Estimates for ideal, clean interfaces

crystal & functional & remark & W_sep [J/m²] \\
\hline
P213 PtAl(110)/P21/c Pt5Se4(001) & estimated r²SCAN+rVV10 & - & 1.86 \\
Pnma ZrGe(001) on P63/mmc Tm(10-11) & estimated r²SCAN+rVV10 & - & 2.67 \\
I4/mmm Ba4Sb2O(101)/Fddd Sc2S3(001) & estimated r²SCAN+rVV10 & - & 0.94 \\
P-3m1 CaCd2As2(10-11)/Pnnm OsP2(101) & estimated r²SCAN+rVV10 & - & 1.03 \\
Pm-3n Nb3Te(111)/P63/mmc Tm(10-11) & estimated r²SCAN+rVV10 & - & 3.02 \\
Pnma Pt2Ge3(100)/Pm-3m MgAu(110) & estimated r²SCAN+rVV10 & - & 2.1 \\
TiAl(101) on Ca-ended CaZrO3(010) (orthorhombic perovskite structure) & estimated r²SCAN+rVV10 & this method failed a lab check: a work of adhesion's change between two substrates & 1.44 \\
P63/mmc Ru(0001) on Pm-3m TiRu(110) & estimated r²SCAN+rVV10 & - & 5.15 \\
P63/mmc Nb2GaC(0001)/P-3m1 CaMg2As2(0001) & estimated r²SCAN+rVV10 & this method failed a lab check: work of separation & 1.76 \\
P6/mmm SrAg5(10-10)/Pmn21 WTe2(001) & estimated r²SCAN+rVV10 & - & 1.04 \\
P-31m BaSb2O6(11-20) on I-42d AgAlTe2(110) & estimated r²SCAN+rVV10 & - & 1.15 \\
P-3m1 HfSe2(0001)/F-43m InSb(110) & estimated r²SCAN+rVV10 & - & 0.21 \\
P63/mmc AuSn(10-11)/I-42d CuInSe2(110) & estimated r²SCAN+rVV10 & this method failed a lab check: work of separation & 0.79 \\
P4/mmm SrNb4O6(001)/P42/nmc HfO2(001) & estimated r²SCAN+rVV10 & this method failed a lab check: work of separation & 1.45 \\
P63/mmc Ta4AlC3(0001) on Fm-3m ZrO2(111) & estimated r²SCAN+rVV10 & this method failed a lab check: work of separation & 1.82 \\
Cmce CoGe2(110)/P6/mmm SrPd5(10-10) & estimated r²SCAN+rVV10 & - & 3.55 \\
R-3m RbLuS2(0001)/P-3m1 MgBr2(0001) & estimated r²SCAN+rVV10 & - & 0.21 \\
Ni(001) on MoSi-ended Mo3Si(001) (A15 structure) & estimated r²SCAN+rVV10 & this method has passed no lab check, and failed one on pairs that react & 4.64 \\
Pnma Ni2Si(001)/Pm-3m Cu3Au(100) & estimated r²SCAN+rVV10 & - & 3.43 \\
P-62m Pd2Si(0001)/R-3m PdCoO2(0001) & estimated r²SCAN+rVV10 & - & 4.2 \\
Zr(0001) coating on rock salt-type TaN(001) & estimated r²SCAN+rVV10 & this method has passed no lab check, and failed one on pairs that react & 3.26 \\
Ia-3 Dy2O3(110)/Ia-3 Tm2O3(110) & estimated r²SCAN+rVV10 & - & 2.94 \\
Im-3m Li(110)/P21/c NdSe2(100) & estimated r²SCAN+rVV10 & this method failed a lab check: work of separation & 1.34 \\
Fm-3m VH2(110)/Pa-3 PdAs2(110) & estimated r²SCAN+rVV10 & - & 2.04 \\